formula	functional	interface energy [J/m²]
Mo₂N on an AlGaSb₂(001) substrate	ML-r²SCAN	0.81
Ti3Pd5 on SiGe(110)	ML-r²SCAN	0.04
PdTe on a 4H-SiC(0001̄) substrate	ML-r²SCAN	1.17
YRh₅ on an InAs(110) substrate	ML-r²SCAN	-0.55
Zr₆FeAl₂ on a Si(111) substrate	ML-r²SCAN	-0.33
MgEr on an AlGaN₂(0001̄) substrate	ML-r²SCAN	-0.99
ScCu₂Ga on an InAlAs₂(110) substrate	ML-r²SCAN	0.07
ScGa on a N-terminated diamond(110) substrate	ML-r²SCAN	4.01
Y₃Si₅ on a CdZnTe₂(110) substrate	ML-r²SCAN	-0.05
Ta₂AlC on an AlGaAs₂(001) substrate	ML-r²SCAN	0.88
ZrIr₂ on a 6H-SiC(0001) substrate	ML-r²SCAN	1.20
Sb on BeTe(001)	ML-r²SCAN	0.68
PdCoO₂ on a ZnS(001) substrate	ML-r²SCAN	-0.93
Zr₃Co on a Si(001) substrate	ML-r²SCAN	-0.80
ScIr₂ on an AlGaSb₂(110) substrate	ML-r²SCAN	0.35
YB₂ on an AlGaN₂(0001̄) substrate	ML-r²SCAN	0.16